Neural-network predictions for materials that may not exist (not simulated directly).

| Formula | Space group | System | Method | Result |
|---|---|---|---|---|
| LiRhO2 | R-3m | at 300 K | ML-r²SCAN | k_L (no isotope scattering) 9.1 W/m-K |
| ZnIn₄As₄Se | R3̄c, no. 167 | 300 K | ML-r2SCAN+rVV10 | k_L (no isotope scattering) 5.9 W/m-K |
| C₁₆H₁₇ClN₄OS | P1̄, no. 2 | 300 K | ML-r²SCAN | k_L (no isotope scattering) 1.42 W/m-K |
| yttrium chromite (YCrO₃) | Fmmm, no. 69 | 300 K | ML-r2SCAN+U | k_L (no isotope scattering) 7.6 W/m-K |
| Tm₃Au₃Sb₄ | I4̄3d, no. 220 | 300 K | ML-r²SCAN | k_L (no isotope scattering) 1.18 W/m-K |
| VTeF₃ | P2₁/c, no. 14 | 300 K | ML-r2SCAN+U | k_L (no isotope scattering) 1.57 W/m-K |
| Sr₃Li₄Nd₆O₁₆ | Pnma, no. 62 | temperature: 300 | ML-r²SCAN | κ_L (avg., isotopically pure, 300 K, r2SCAN-BTE) 1.75 W/m-K |
| Ba3In2P4 | Pnnm | - | ML-r²SCAN | κ_L (avg., isotopically pure, 300 K, r2SCAN-BTE) 2.04 W/m-K |
| Nd2CrCoO6 | C222 | at 300 K | ML-r2SCAN+U | k_L (no isotope scattering) 6.9 W/m-K |
| NiSn2O3 | Pnma | - | ML-r2SCAN+rVV10 | κ_L (avg., isotopically pure, 300 K, r2SCAN-BTE) 4.1 W/m-K |
| Ra₄Hf₃O₁₀ | Fmm2, no. 42 | - | ML-r²SCAN | κ_L (avg., isotopically pure, 300 K, r2SCAN-BTE) 3.3 W/m-K |
| Al₃MnC₆ | Cmc2₁, no. 36 | 300 K | ML-r2SCAN+U | k_L (no isotope scattering) 14.0 W/m-K |
| Ti4Se3SO20 | P-6m2 | at 300 K | ML-r²SCAN | k_L (no isotope scattering) 1.64 W/m-K |
| Ga₂ZrCl₆ | P2₁/c, no. 14 | 300 K | ML-r2SCAN+rVV10 | k_L (no isotope scattering) 0.38 W/m-K |
| Sr2GeO2S2 | P21/m | at 300 K | ML-r2SCAN+rVV10 | k_L (no isotope scattering) 2.77 W/m-K |
| SmIn(AsO4)2 | I-4 | at 300 K | ML-r²SCAN | k_L (no isotope scattering) 2.74 W/m-K |